# Predictions of a model fitted to DFT for real and hypothetical materials (not calculations)

With ML-r2SCAN, we obtain for V$_5$W$_4$Ru in P4/mmm, tetragonal a log moment slope with log volume of 9.35.

With ML-r²SCAN+rVV10, we obtain for MnNbSe$_2$ in P2$_1$/c, monoclinic a log moment slope with log volume of 0.44.

With ML-r2SCAN, we obtain for ZrCoIrGa in F$\bar{4}$3m, cubic a log moment slope with log volume of 1.14.

Calculations on FeMoF$_6$ in R$\bar{3}$, rhombohedral with ML-r²SCAN+U yield a log moment slope with log volume of 0.01.